Machine-learning estimates, not calculations

γ-AgI(111)B deposited on hexagonal WS₂(0001) by ML-predicted r2SCAN+rVV10 -> W_sep 0.2 J/m²
tetragonal ThOSe(001) deposited on monoclinic Bi₂In₄S₉(100) by ML-predicted r2SCAN+rVV10 -> W_sep 0.4 J/m²
P-3m1 Ti2O(0001) on P6/mmm CoSn(0001) by ML-predicted r2SCAN+rVV10 -> W_sep 5.2 J/m²
Fm-3m Rh(111) on Cmcm CaPtO3(010) by ML-predicted r2SCAN+rVV10 (remark: this method failed a lab check: work of separation) -> W_sep 1.4 J/m²